Estimates for ideal, clean interfaces

Compound & Method & Remark & Ideal work of separation [J/m^2] \\
\hline
R-3m B13C2(01-12) on R-3 CaPtF6(11-20) & estimated r2SCAN+rVV10 & this method failed a lab check: work of separation & 2.29 \\
MgCu2-type NdPt$_{2}$ (110) on hexagonal HfB$_{2}$ (10$\bar{1}$1) & estimated r2SCAN+rVV10 & - & 3.41 \\
C11b TaNi$_{2}$ (112) on rhombohedral Bi$_{2}$Te$_{2}$Se (0001) & estimated r2SCAN+rVV10 & this method failed a lab check: work of separation & 1.67 \\
body-centered cubic W (110) on hexagonal CdS (10$\bar{1}$0) & estimated r2SCAN+rVV10 & this method failed a lab check: work of separation & 1.97 \\
cubic TbHg (100) on tetragonal BaMoO$_{4}$ (001) & estimated r2SCAN+rVV10 & this method failed a lab check: work of separation & 1.72 \\
cubic TiW (110) [bcc (110)] on hexagonal VP (10$\bar{1}$0) & estimated r2SCAN+rVV10 & - & 4.03 \\
tetragonal Mo$_{5}$Si$_{3}$ (100) on hexagonal TiSe (10$\bar{1}$0) & estimated r2SCAN+rVV10 & - & 2.38 \\
orthorhombic OsP$_{2}$ (010) on rhombohedral InF$_{3}$ (10$\bar{1}$4) & estimated r2SCAN+rVV10 & - & 1.36 \\
A15 Nb$_{3}$Au (100) on B1 LuN (100) & estimated r2SCAN+rVV10 & this method failed a lab check: work of separation & 2.21 \\
tetragonal PrOCl (001) on cubic Ge (111) & estimated r2SCAN+rVV10 & - & 0.28 \\
hexagonal NbB$_{2}$ (10$\bar{1}$1) on cubic FeRh (110) & estimated r2SCAN+rVV10 & - & 4.09 \\
t-ZrO$_{2}$ (001) on cubic BaTe (100) & estimated r2SCAN+rVV10 & - & 0.71 \\